monoclinic ScAl$_3$N$_4$ (010) [wurtzite (11-20)] with a tetragonal InGaSb$_2$ (100) [zincblende (110)] overlayer was studied in ML-r2SCAN+rVV10 with HSE06 band edges, where its valence band offset of InGaSb$_2$ with respect to ScAl$_3$N$_4$ equals 2.42 eV.
anti-anatase-type Mo$_2$N (100) covered by AgMg (110) was studied in ML-r2SCAN+rVV10 (remark: this method failed a lab check), where its ideal work of separation (W$_{sep}$) equals 2.29 J/m2.
Al0.9375Ga0.0625Sb/ZnTe on Al0.125Ga0.875Sb(110) was studied in ML-HSE06 with spin–orbit coupling (remark: this method failed a lab check), where its conduction band offset of ZnTe with respect to Al$_{0.9375}$Ga$_{0.0625}$Sb equals 0.05 eV.
Within ML-r²SCAN, Co$_3$Cu$_6$Al [C2/m] is found to have a ΔE$_f$ of -0.01 eV atom⁻¹.
a (11$\bar{2}$0)-oriented Yb$_2$Ta$_6$C$_7$ surface [P$\bar{3}$m1] was studied in ML-r²SCAN, where its surface energy γ equals 2.31 J/m2.
Within ML-r²SCAN, Na$_2$CdBr$_4$ [Cmmm] is found to have a clamped-ion permittivity ε$_∞$ computed with the r2SCAN functional of 3.02.
SrPb(OH)$_2$Br$_2$ [Cm] was studied in ML-r²SCAN, where its high-frequency dielectric constant equals 3.76.
Within ML-r²SCAN, amorphous SiSrHfYO$_x$ (Si:Sr:Hf:Y = 40:27:23:10) (remark: a learned potential made the glass) is found to have a static dielectric constant of 10.7.